Surrogate-model predictions for real and hypothetical materials.

Q: What does ML-r²SCAN+U give for Bi3 Cd1 Fe3 Ge1 O12 (R3)?
A: The DOS-weighted average phonon frequency ωav is 312 cm-1.

Q: What does ML-r²SCAN give for Al1 Ca1 Ga1 O4 (Ccc2)?
A: The e⁻ polaron eff. mass is 0.7 m0.